Machine-learning estimates, not calculations

Rh(111) on Ta2O5(110) (B-type pentoxide structure) / ML-estimated r2SCAN+rVV10 (remark: this method failed a lab check: a work of adhesion's change between two substrates) / work of separation 1.4 J/m²
P42/mnm IrO2(100) on Fm-3m Rh(110) / ML-estimated r2SCAN+rVV10 / work of separation 3.04 J/m²
rhombohedral NiS(11-20)/cubic Pd(110) / ML-estimated r2SCAN+rVV10 / work of separation 2.3 J/m²
tetragonal TiSb₂(110)/hexagonal WSe₂(0001) / ML-estimated r2SCAN+rVV10 (remark: this method failed a lab check: work of separation) / work of separation 0.41 J/m²
Ce(111) coating on spinel-structured MgAl₂O₄(001) / ML-estimated r2SCAN+rVV10 (remark: this method failed a lab check: a work of adhesion's change between two substrates) / work of separation 1.14 J/m²
I4/mmm MoSi2(110) on P6/mmm MgB2(10-10) / ML-estimated r2SCAN+rVV10 / work of separation 3.47 J/m²
P2/c InTaO4(11-1) on Pna21 CdP2(100) / ML-estimated r2SCAN+rVV10 / work of separation 0.51 J/m²
C2/c Nb2O5(001) on C2/m ZnV2O6(10-1) / ML-estimated r2SCAN+rVV10 / work of separation 0.85 J/m²
cubic LaB₆(111)/cubic YH₂(111) / ML-estimated r2SCAN+rVV10 / work of separation 1.51 J/m²
hexagonal Zr₂InN(0001)/rhombohedral KYS₂(10-14) / ML-estimated r2SCAN+rVV10 (remark: this method failed a lab check: work of separation) / work of separation 1.24 J/m²
hexagonal Ti₅Si₃(10-11)/trigonal Sc₂C(0001) / ML-estimated r2SCAN+rVV10 / work of separation 2.69 J/m²
Fm-3m YB12(100) on P4/nmm SnO(001) / ML-estimated r2SCAN+rVV10 (remark: this method failed a lab check: work of separation) / work of separation 1.27 J/m²
cubic ZrB₁₂(100)/cubic LaRu₂(100) / ML-estimated r2SCAN+rVV10 / work of separation 3.94 J/m²
cubic Pt(110)/orthorhombic SrZrO₃(101) / ML-estimated r2SCAN+rVV10 (remark: this method failed a lab check: work of separation) / work of separation 2.22 J/m²
cubic TaC(100)/cubic TlBr(110) / ML-estimated r2SCAN+rVV10 (remark: this method failed a lab check: work of separation) / work of separation 0.7 J/m²
cubic LiGa(100)/tetragonal Ta₄N₅(001) / ML-estimated r2SCAN+rVV10 / work of separation 1.89 J/m²
Fm-3m PrH2(111) on P4/nmm BiOCl(001) / ML-estimated r2SCAN+rVV10 (remark: this method failed a lab check: work of separation) / work of separation 0.46 J/m²
P6/mmm YSi2(10-10) on Fm-3m Co2FeAl(100) / ML-estimated r2SCAN+rVV10 / work of separation 5.2 J/m²
hexagonal CdBr₂(0001)/hexagonal InGaO₃(10-10) / ML-estimated r2SCAN+rVV10 / work of separation 0.25 J/m²
tetragonal ZrH₂(101)/monoclinic Ni₃Sn₄(001) / ML-estimated r2SCAN+rVV10 / work of separation 1.91 J/m²
tetragonal Gd₂BiO₂(101)/cubic Ir₂P(111) / ML-estimated r2SCAN+rVV10 / work of separation 2.03 J/m²
cubic Pt(100)/tetragonal YB₄(100) / ML-estimated r2SCAN+rVV10 / work of separation 4.04 J/m²
orthorhombic InGaN₂(100) [wurtzite (11-20)]/monoclinic Ga₂O₃(100) / ML-estimated r2SCAN+rVV10 / work of separation 0.73 J/m²
orthorhombic Ru₄Si₃(001)/orthorhombic NiGe(101) / ML-estimated r2SCAN+rVV10 / work of separation 3.42 J/m²